cubic potassium magnesium fluoride (100)/orthorhombic silver(III) oxide (010) stack; ML-r2SCAN+rVV10 (remark: this method failed a lab check); work of separation: 0.91 J m⁻²